ML estimates.

crystal	symmetry	system	functional	remark	result
Mn2TeTi2	P21/m	-	ML-r2SCAN+rVV10	-	formation energy -0.3 eV per atom
La4MnOS6	P63mc	-	ML-r2SCAN and HSE06	-	electronic permittivity 6.3
zinc metagermanate	R3c	germanium interstitial	ML-DD-RSH-CAM	further charges may be stable	transition level above valence band (+1/0) 4.8 eV
AsBiISSbTe3	P-1	temperature: 300	ML-r2SCAN+rVV10	-	mean lattice thermal conductivity with one isotope of each element at 300 K by the Boltzmann equation in r2SCAN 0.7 W/(m K)
I-42d MgGeP2 (100)/F-43m MgS (110) interface	-	-	ML-r2SCAN+rVV10	this method failed a lab check	work of separation 0.8 J/m²
Cu3GeTe2	P63/mmc	-	ML-DFT (r2SCAN)	-	formation energy 0.0 eV per atom
non-crystalline Si24Se43S33	-	-	ML-r2SCAN+D3	a learned potential made the glass	estimated gap without tail states 2.4 eV
CoLaSi2	Cmcm	Co–Si antisite pair, charge: 0	ML-DFT (r2SCAN)	-	energy to exchange two nearby atoms 0.6 eV
monolayer WSi2N4 on Td-MoTe2	-	-	ML-r2SCAN+rVV10	-	unrelaxed work of separation 0.3 J/m²
SrPb2NdGaTi3O12	P21	Nb on Ti's site	an ML model of the study of a defect (r2SCAN, against HSE06's band edges, with one trapped carrier's self-interaction removed)	further charges may be stable	defect's formation energy in mid-gap, under the growth that favours it 0.2 eV
Fe3PdMg4	R3	-	ML-DFT (r2SCAN)	-	phonon-limited resistivity at 300 K 28 μΩ cm
non-crystalline Hf0.52Zr0.48O1.286N0.476	-	-	ML-r2SCAN+rVV10	a learned potential made the glass	density 7.8 g/cm³
Be3Co2Mg(30-31) surface	P6/mmm	-	ML-DFT (r2SCAN)	-	work function 4.2 eV
Hf3S8Sr2(10-1) surface	P21/m	-	ML-r2SCAN+rVV10	-	ionization energy 5.7 eV
AgLaSe2	R-3m	selenium interstitial	ML-r2SCAN with HSE06 band edges	further charges may be stable	transition level above valence band (+1/0) 0.4 eV
non-crystalline (Y2O3)0.399(HfO2)0.49(GeO2)0.112	-	-	ML-r2SCAN+rVV10	a learned potential made the glass	Young's modulus 122 GPa